Properties predicted by machine learning (not calculations):

Calculations on Na3PaO4 (P2/c) with ML-r2SCAN+rVV10 yield a bulk modulus B of 74 GPa.